Surrogate-model predictions

Compound, Method, Remark, Work of separation [J/m²]
Cu2SnTe3 (010) [Imm2] on top of Th2N2Te (103) [I4/mmm], estimated r2SCAN+rVV10, this method failed a lab check: work of separation, 0.72
Fm-3m CoSi2(111) on Pm-3n Nb3Sn(111), estimated r2SCAN+rVV10, -, 3.89
Ti2O3 (0001) [R-3c] on top of Pd (111) [Fm-3m], estimated r2SCAN+rVV10, -, 3.3
Co2MnSi (110) [Fm-3m] on top of Mg2Ge (111) [Fm-3m], estimated r2SCAN+rVV10, this method failed a lab check: work of separation, 1.63
ZrB2 (10-11) [P6/mmm] on top of Pb (111) [Fm-3m], estimated r2SCAN+rVV10, -, 1.74
Ni3N (10-11) [P6322] on top of Na2O (111) [Fm-3m], estimated r2SCAN+rVV10, this method failed a lab check: work of separation, 1.23
Pcca BiGaO3(100) on Pnma Sr2Si(100), estimated r2SCAN+rVV10, -, 1.59
Ni3Sn4 (20-1) [C2/m] on top of TbPO4 (100) [I41/amd], estimated r2SCAN+rVV10, this method failed a lab check: work of separation, 0.55
HfSi2 (010) [Cmcm] on top of CsF (100) [Fm-3m], estimated r2SCAN+rVV10, this method failed a lab check: work of separation, 0.66
Pnma ZrGe(001) on Fm-3m Co2MnSi(110), estimated r2SCAN+rVV10, -, 2.88
Fm-3m ThGe(100) on Fm-3m Pt(111), estimated r2SCAN+rVV10, -, 3.9
Mg (0001)/V2C (110) interface, estimated r2SCAN+rVV10, "this method has passed no lab check, and failed one on pairs that react", 2.41